Surrogate-model predictions

Compound & System & Method & Remark & Result \\
\hline
monoclinic HfO2 & 1NN complex of an extra Hf atom between lattice sites with Na at a site normally held by Hf & ML-HSE06 & shallow levels aren't counted & thermodynamic charge transition level (+1/0) from the valence band 4.14 eV \\
4H-silicon carbide & substitutional vanadium on the Si site neighboring substitutional Br on the Si site & ML-predicted HSE06 & shallow levels aren't counted & (3+/2+) CTL above the VBM 0.4 eV \\